{"compound": "crystalline IrMo/HfO2, with 7 O/nm² at the interface", "method": "ML-r²SCAN", "remark": "a learned potential made the glass; this method failed a lab check", "effective work function [eV]": 5.27}
{"compound": "Si3Lu/ZrO2", "method": "ML-r²SCAN", "remark": "a learned potential made the glass; this method failed a lab check", "effective work function [eV]": 3.75}
{"compound": "Nb3Be on amorphous ZrO2", "method": "ML-r²SCAN", "remark": "a learned potential made the glass; this method failed a lab check", "effective work function [eV]": 3.92}
{"compound": "crystalline Hf3WSi4/HfSiO4", "method": "ML-r²SCAN", "remark": "a learned potential made the glass; this method failed a lab check", "effective work function [eV]": 4.14}